Estimates from a network trained on simulations.

ML-r²SCAN run on CuInAlS3(010) in Cmcm finished: ionization energy = 4.99 eV
ML-r2SCAN+rVV10 run on lithium indium disulfide(110) in I-42d finished: ionization energy = 6.48 eV
ML-r²SCAN run on barium chromate(VI) in I41/amd, (100) surface plane finished: ionization energy = 7.13 eV
ML-r2SCAN+rVV10 run on RbTaTe2 in P-6m2, (11-20) surface finished: ionization energy = 3.21 eV